Estimates for ideal, clean interfaces

At the surrogate r2SCAN+rVV10 level, Pnma SrV2O6(100) on P63/mmc MoTe2(0001) shows a work of separation of 0.24 J/m².

At the surrogate r2SCAN+rVV10 level, the K (110) (Im-3m)/Rh2O3 (100) (Pbcn) interface (remark: this method failed a lab check: work of separation) shows a work of separation of 1.17 J/m².